These calculated values have been blurred a little, so none is exact

monoclinic HfO2 [P21/c], (N_O–Lu_Hf) defect complex
functional: approximate DFT-HSE06
remark: the host may rearrange around Lu_Hf–N_O(+5); Lu_Hf–N_O(+5) may not be converged; the host may rearrange around N_O(+6); N_O(+6) may not be converged
E_bind (Fermi level at the host's own trapped hole's level, positive means attraction): 1.27 eV

wurtzite GaN [P63mc], As on N's site next to B on Ga's site
functional: approximate DFT-HSE06
remark: As_N–B_Ga(+4) may not be converged
E_bind (As_N^+ + B_Ga^+ + 2 h⁺ ⇌ (As_N–B_Ga)^4+, positive means attraction): 2.15 eV